Estimates, from a fitted model

Columns: ML-estimated heat of formation [eV atom⁻¹]; ML-estimated bulk modulus B [GPa]; ML-estimated Debye temperature [K]
SrSiH₃N: -0.55 33.4 384
MgW₂: 0.15 181 326
Sb₁₂Se: -0.04 39.6 190
ScSeI: -1.70 23.6 188
SnS₃: -0.49 28.4 239
hexagonal YSb₂ (P6/mmm, no. 191): -0.85 61 235
monoclinic Nb₂CdSe₆ (C2, no. 5): -0.78 48.3 201
ZrGe: -0.92 130 416
Nb₃Al₂: -0.33 163 448
TlIBr₂: -0.53 12.8 96.3
LiMoO3: -2.18 123 544
La₄CO₄: -2.94 102 318
Al5Ru2: -0.60 158 504
Ca2In3: -0.50 41.3 236
K₂MnO₃: -1.90 55 354
cubic Pr₃Ga₅O₁₂ (Ia3̄d, no. 230): -2.86 165 510
ScI3: -1.40 13.9 134
CsSb₂: -0.42 15.9 132
Eu₂Gd₃B₈Rh₃O₂₃: -2.75 161 475
O₃Ga: -1.22 93 522
ErMo13: 0.00 240 401
Yb3Si2IO8: -3.31 117 386
NiSb₃: -0.17 88 239
TaGaBr8: -1.02 10.3 117